Machine-learning estimates, not calculations

formula & theory & remark & work of separation [J/m²] \\
\hline
cubic HfN(100)/hexagonal Co(0001) & surrogate r2SCAN+rVV10 & - & 3.3 \\
rhombohedral CuInO$_2$(01$\bar{1}$2)/hexagonal Si$_3$N$_4$(11$\bar{2}$0) & surrogate r2SCAN+rVV10 & - & 1.52 \\
orthorhombic IrSi(011)/trigonal Ge$_2$As$_2$Te$_5$(0001) & surrogate r2SCAN+rVV10 & this method failed a lab check: work of separation & 0.87 \\
Fddd TiGe2(111) on I4/mmm TiAl3(101) & surrogate r2SCAN+rVV10 & - & 2.8 \\